Machine-learning estimates, not calculations

compound	theory	remark	work of separation W_sep [J/m2]
Ti5Si4(100) [P4_12_12] on a BAs(111)B [F-43m] substrate	surrogate r²SCAN+rVV10	this method failed a lab check: work of separation	2.87
Ti2GaC(0001) [P6_3/mmc] on a PbTe(110) [Fm-3m] substrate	surrogate r²SCAN+rVV10	this method failed a lab check: work of separation	2.15
Ho(10-10) [P6_3/mmc] on a CoGe(001) [C2/m] substrate	surrogate r²SCAN+rVV10	-	4.13
HgPo(100) [Fm-3m] on a PdGa(100) [P2_13] substrate	surrogate r²SCAN+rVV10	-	1.35
Nb2C(201) [Pnma] on a GaS(0001) [P6_3/mmc] substrate	surrogate r²SCAN+rVV10	this method failed a lab check: work of separation	1.37
Pt2Si3(0001) [P6_3/mmc] on a HfSe3(10-1) [P2_1/m] substrate	surrogate r²SCAN+rVV10	this method failed a lab check: work of separation	1.35
YOF(0001) [R-3m] on an InI(010) [Cmcm] substrate	surrogate r²SCAN+rVV10	-	0.27
Hf3Te2(001) [I4/mmm] on a TiSi2(010) [Cmcm] substrate	surrogate r²SCAN+rVV10	-	1.53
corundum-type In2O3(11−20) covered by Rh(111)	surrogate r²SCAN+rVV10	this method failed a lab check: a work of adhesion's change between two substrates	1.81
CuSe2(010) [Pnnm] on a MgIn2S4(100) [Fd-3m] substrate	surrogate r²SCAN+rVV10	this method failed a lab check: work of separation	0.25
P6222 NbSi2(10-10) on P-3m1 AgScSe2(10-10)	surrogate r²SCAN+rVV10	this method failed a lab check: work of separation	1.54
V6Si5(011) [Ibam] on a Nb3B2(100) [P4/mbm] substrate	surrogate r²SCAN+rVV10	-	4.17
F-43m AlP(110) on I41/a CaMoO4(101)	surrogate r²SCAN+rVV10	-	0.57
Nb2B3(010) [Cmcm] on a GaAs(110) [F-43m] substrate	surrogate r²SCAN+rVV10	this method failed a lab check: work of separation	2.6
Ti3SiC2(0001) [P6_3/mmc] on an YCo5(11-21) [P6/mmm] substrate	surrogate r²SCAN+rVV10	-	4.56
YZn(100) [Pm-3m] on a MgTe(10-10) [P6_3mc] substrate	surrogate r²SCAN+rVV10	this method failed a lab check: work of separation	1.14
CuAl2(110) [I4/mcm] on a CrB(010) [Cmcm] substrate	surrogate r²SCAN+rVV10	-	4.41
TiAlN2(110) [P4/mmm] [rock salt (100)] on a NbGa3(001) [I4/mmm] substrate	surrogate r²SCAN+rVV10	-	1.74
Ta6S(10-1) [C2/c] on a TmAu(110) [Pm-3m] substrate	surrogate r²SCAN+rVV10	-	2.69
W(110) [Im-3m] on a Sr3P2O8(0001) [R-3m] substrate	surrogate r²SCAN+rVV10	this method failed a lab check: work of separation	0.55
VIr3(100) [Pm-3m] on a ScTe(10-11) [P6_3/mmc] substrate	surrogate r²SCAN+rVV10	-	3.76
CuTe(001) [Pmmn] on a LaRu2(100) [Fd-3m] substrate	surrogate r²SCAN+rVV10	-	1.55
YCo5(0001) [P6/mmm] on a Na(111) [Im-3m] substrate	surrogate r²SCAN+rVV10	-	1.66
Pt3Si(110) [C2/m] on a Ti3Se4(10-10) [P6_3/m] substrate	surrogate r²SCAN+rVV10	-	2.01